Properties predicted by machine learning for known or invented materials:

| Compound | Symmetry | Functional | Mean linear CTE at 300 K [ppm/K] |
|---|---|---|---|
| MnZn7 | No. 15 | ML-r²SCAN | 22.2 |